Properties predicted by machine learning for real and hypothetical materials

[ML-r²SCAN and r²SCAN+rVV10] orthorhombic Cd2MgTe2Se (Cmc2_1): highest polar longitudinal frequency = 297 cm-1
[ML-DFT-r2SCAN] orthorhombic Al3Sn (Cmcm): transverse sound speed = 2.07 km/s
[ML-r²SCAN+rVV10] orthorhombic Ta2Ag2Te13Mo4Se2 (Cmc2_1): Young's modulus = 51 GPa
[ML-DFT-r2SCAN] orthorhombic Ag14InGa (Amm2): sunlight absorbed by an opaque piece = 14.5 %
[ML-DFT-r2SCAN] rhombohedral Hf4Zr6Ti6As9N9 (R-3m): states at Fermi level = 0.314 per eV per atom
[ML-r²SCAN+rVV10] WO2(100)/Sc(0001) interface: spacing = 1.26 Å
[ML-DFT-r2SCAN] Zr2CuGa3 (P63/mmc): lowest plasma frequency = 2.85 eV
[ML-DFT-r2SCAN] monoclinic Ca3EuN2Cl2 (P2/m): magnetisation = 0.530 T
[ML-r²SCAN+rVV10] CaBiP2 (P21/m): states at Fermi level = 0.197 per eV per atom
[ML-DFT-r2SCAN] triclinic Ga24MoSi7N32 (P1): lead of parallel spins over the best other order = -1 meV per magnetic atom
[ML-DFT-r2SCAN] orthorhombic InGa2Ru2 (Cmcm): lead of parallel spins over the best other order = -2 meV per magnetic atom
[ML-DFT-r2SCAN] trigonal Ga3Si3Ir4 (P3): permittivity at 633 nm (ε1) = 13.8